About these data: all values are estimated by a machine-learned model of the named method and are neither calculated nor measured. Some random noise has been added.

The pairing energy (neutral defects, isolated defects minus complex) that ML-predicted hybrid DFT (HSE06) assigns to F on C's site next to N on C's site in C (Fd-3m) is 4.9 eV.
Estimated complex binding energy (energy released on pairing) for neutral defects for the (Ta_Ga + Cr_Zn) complex in indium gallium zinc oxide (P2/m, #10, an ordered alloy) (ML-predicted hybrid DFT (HSE06)): about -0.7 eV.
Checked the ML-predicted r2SCAN+rVV10 work of separation (relaxed, with the impurity staying on whichever surface gives the lower energy) for the magnesium(0001)/titanium monoboride (101) (FeB structure) stack with a sheet density of 7.8e14 H atoms per cm² between the layers (remark: this method has passed no lab check, and failed one on pairs that react) and got 1.48 J/m².
With exchange and correlation described by ML-predicted DFT (r2SCAN), the separation energy per unit area (after relaxation, impurity kept on the side that minimizes the energy) for sodium(110)/tin monoxide (001) (litharge structure) with 2.6 atoms/nm² of N between film and substrate (remark: not checked against measurements) is 0.5 J/m².
Note that the ML-predicted hybrid DFT (HSE06) stepwise interstitial binding energy for the complex formed when one Ag atom in an interstitial position joins the dopant-decorated vacancy N4V in germanium (Ge) (remark: all defects neutral) is 2.72 eV.
ML-predicted DFT (r2SCAN) | indium(101) deposited over F at a dose of 1.2e15 cm^-2 on hafnium oxide (101) (tetragonal zirconia structure) (remark: not checked against measurements) | interfacial work of separation | about 1.1 J/m²
Based on ML-predicted hybrid DFT (HSE06), the binding energy (positive if they attract) (between neutral defects) for As_Si-Nb_i in 3C-SiC (F-43m, no. 216) is estimated at about 0.8 eV.
Q: What is the ML-predicted DFT (r2SCAN) segregation energy (minimum dopant energy over interface sites minus its energy within the semiconductor) for Be occupying one Si site at the buried interface of BaGe₆ (relaxed from COD 4341768)-covered silicon(110) (remark: an idealized interface)? A: -0.87 eV.
This section concerns tantalum(110) bonded to niobium pentoxide (111) (B-type pentoxide structure) with an amount of O equivalent to 0.23 ML in between (remark: this method failed a lab check: a work of adhesion's change between two substrates), whose interfacial work of separation (both surfaces relaxed, impurity retained by the one that binds it more strongly) in ML-predicted r2SCAN+rVV10 is 1.9 J/m².
With the ML-predicted DFT (r2SCAN) functional, the work of separation (relaxed separated slabs minus the joined interface, per unit area, with the impurity on its preferred side) for a film of antimony(0001) on titanium monosilicide (210) (FeB structure) with 6.9 atoms/nm² of S at the interface (remark: not checked against measurements) works out to 0.0 J/m².
In the case of the Mn interstitial at the germanium(100) face beneath a layer of gallium oxide (remark: an idealized interface; a learned potential made the glass), the interface segregation energy from ML-predicted DFT (r2SCAN) is about -1.3 eV.
